Values estimated by a neural network for materials that may not exist (not first-principles results)

Calculations on a Tl2PtCl6(100) [Fm-3m]/Lu2Si2O7(110) [C2/m] junction with ML-r2SCAN+rVV10 (remark: this method failed a lab check) yield an ideal work of separation (W<sub>sep</sub>) of 0.33 J/m^2.
Calculations on MgPtZn<sub>11</sub> intermetallic (space group C2/m) with ML-DFT (r2SCAN) yield a ΔE<sub>f</sub> of -0.14 eV per atom.